# Learned estimates of DFT results for possibly hypothetical materials (not simulated directly)

ML-r2SCAN+rVV10 shifted to the HSE06 gap run on monoclinic CsLaCdBr6 [#5] finished: birefringence at long wavelengths = 0.0224
ML-r2SCAN meta-GGA run on tetragonal Mg4In15Sn [#123] finished: interband ε2 (3 eV) = 4.43
ML-r2SCAN meta-GGA run on ThCuGeN [P4/nmm] (remark: probably metallic, and in good metals electrons carry most of the heat) finished: minimum lattice thermal conductivity = 0.86 W/(m K)
ML-r2SCAN+rVV10 run on monoclinic Tl2ZrBr2Cl4 [#12] finished: density = 5.22 g/cm³
ML-r2SCAN meta-GGA run on orthorhombic nickel metavanadate [#38] finished: predicted least direct gap = 1.61 eV
ML-r2SCAN meta-GGA run on hexagonal TaPdSi [#189] finished: density = 11.7 g/cm³
ML-r2SCAN meta-GGA run on rhombohedral ScSn2Ga [#166] finished: net moment = 0.000 μB per atom
ML-r2SCAN meta-GGA run on Ca2MgO2F2 [I4/mmm] finished: zero point energy = 56.3 meV/atom
ML-r2SCAN+rVV10 and r2SCAN run on hexagonal Rb3OCl [#194] finished: strongest infrared line's intensity = 536 km/mol
ML-r2SCAN meta-GGA run on rhombohedral V2Mg2IrIn6 [#146] finished: resistivity times mean free path = 41.1 ×10⁻¹⁶ Ω m²
ML-r2SCAN meta-GGA run on tetragonal Pt9Co2Ge [#123] finished: interband ε2 (1.5 eV) = 42.2
ML-r2SCAN meta-GGA run on rhombohedral Y6CoRhPt2 [#146] finished: mean interband ε2 from 800 to 2500 nm = 35.9